bilayer of LuAsS4
functional: ML-r2SCAN+rVV10
remark: this method failed a lab check
work of separation: 0.239 J/m^2

Mo on AlN(10-10)
functional: ML-r2SCAN with HSE06 band edges
remark: this method failed a lab check
electron barrier height: 2.70 eV

SbB2CO6 [P1], (03-1) face
functional: ML-RPBE
adsorption energy of atomic hydrogen at the GGA-RPBE level: -0.01 eV

amorphous Sn68Ge32 oxide
functional: ML-r2SCAN
remark: a learned potential made the glass
dielectric constant κ (static): 12.7

corundum-type rhodium(III) oxide, (0001) face
functional: ML-r2SCAN
ionization energy: 5.00 eV

ZrGe on top of ZnSe(001)
functional: ML-r2SCAN with HSE06 band edges
remark: this method failed a lab check
electron barrier height: 0.89 eV

MgZr4N5 [I4/m]
functional: ML-r2SCAN, quasi-harmonic to first order
average linear CTE at 300 K (r2SCAN): 7.1 10⁻⁶/K

Fm-3m Na2Te(111) on Pca21 ZrO2(100), fit 2
functional: ML-r2SCAN+rVV10 with HSE06 band edges
valence band discontinuity ΔEv (positive if higher in Na2Te): 3.05 eV

ZrPdTe2 [Cm]
functional: ML-r2SCAN+rVV10
predicted bandgap: 0.00 eV

SnBaS2 [I-42d]
functional: ML-r2SCAN
average linear thermal expansion coefficient at 300 K: 17.7 10⁻⁶/K

Cs32Te4S3I [P6_3mc], (11-20) face
functional: ML-r2SCAN+rVV10
surface energy σ: 0.13 J/m^2

HfO2(110) (Pca2_1)/tetragonal Cu2CdSnS4(001), coincidence cell 2
functional: ML-r2SCAN+rVV10 with HSE06 band edges
valence band discontinuity ΔEv (positive if higher in HfO2): -2.30 eV